Machine-learning estimates for materials that may not exist

NiSbGe (Pmn2$_1$, no. 31) | ML-r2SCAN | formation energy -0.14 eV per atom
InGaAs (In content 31.25%)–In$_{0.8125}$Al$_{0.1875}$As$_{0.875}$P$_{0.125}$ heterointerface, coherently strained to (001)-oriented AlAs | ML-HSE06 + SOC (remark: this method failed a lab check) | conduction band offset (In$_{0.8125}$Al$_{0.1875}$As$_{0.875}$P$_{0.125}$ relative to In$_{0.3125}$Ga$_{0.6875}$As) 0.03 eV
K$_6$MnO$_4$ (P6$_3$mc, no. 186) | ML-r²SCAN+rVV10 (remark: without LO-TO splitting) | highest optical phonon frequency at Γ 462 cm^-1
Zn dissolved in Au at 400 K | ML-r2SCAN | GB segregation free energy -0.18 eV
fcc silver, dilute-limit Se incorporation | ML-r2SCAN | solution energy relative to the elemental solute 0.14 eV
FeTlMnO$_6$ (P4$_2$nm, no. 102) | ML-r²SCAN+U and HSE06 | electronic part of the relative permittivity (ε$_{el}$) 8.6
Pm-3m FeNi3(110) on R-3m RbLuS2(0001), fit 2 | ML-r²SCAN+rVV10 with HSE06 band edges (remark: this method failed a lab check) | Schottky barrier to the conduction band 2.94 eV
Rb3NiH5 (Cmcm) | ML-r2SCAN (remark: without LO-TO splitting) | highest optical phonon frequency at Γ 1809 cm^-1
CaV4Se8 (F-43m), Se on Ca's site | ML-r²SCAN with HSE06 band edges (remark: further charges may be stable) | charge-state transition level (+/0) referenced to the VBM 0.51 eV
interface between crystalline Ag$_3$Re and a-HfO$_2$ | ML-r2SCAN (remark: a learned potential made the glass; this method failed a lab check) | metal gate effective work function 4.22 eV
Y$_2$PdAl$_3$ (P4mm, no. 99) | ML-r2SCAN | modulus of rigidity (G) 47.3 GPa
Li0.22Si0.1Te0.44S0.24 glass | ML-r²SCAN with HSE06's shift (remark: a learned potential made the glass; this method failed a lab check) | predicted optical gap E$_{opt}$ from Tauc extrapolation 1.06 eV